Approximate values from a learned model (not simulated directly).

| Compound | Symmetry | Case | Method | Result |
|---|---|---|---|---|
| RhPd<sub>3</sub>Zn<sub>4</sub> | I4/mmm | - | ML-r2SCAN | lowest plasmon frequency 14.2 eV |
| TaIr<sub>2</sub>Sn<sub>2</sub> | P4/nmm | - | ML-r2SCAN | bulk modulus (K) 165 GPa |
| AuGe<sub>6</sub>Ga | P-1 | - | ML-r2SCAN | interband part of Im ε(ω) at a photon energy of 0.75 eV 13.2 |
| (110)-oriented SrAs<sub>2</sub>O<sub>6</sub> surface | C2/c | from the bulk band edges | ML-r2SCAN | electron affinity (EA) 3.22 eV |